Estimates, from a fitted model

For each compound: ML-estimated band gap [electron-volts]; ML-estimated thermal conductivity [W/(m K)]; ML-estimated characteristic Debye temperature [kelvin]; ML-estimated melting point [K]; ML-estimated enthalpy of formation [eV per atom]
AlAs0.74Bi0.26: 1.39 12 324 1413 -0.42
Re3P4.2As2.8: 0.60 11 478 1707 -0.36
Yb3LuS6: 1.99 1.7 256 1890 -2.23
TlInO2: 2.38 2.9 245 1328 -1.37
CaZr0.96Fe0.04O3: 4.10 3.7 602 2573 -3.61
Sb0.29Bi0.71SI: 1.62 0.67 140 776 -0.38
V3Pb5O12F (P63/m): 3.09 1.0 241 1222 -1.95
Ba0.6Zn0.4F2 (Pbca): 7.66 1.7 304 1177 -3.59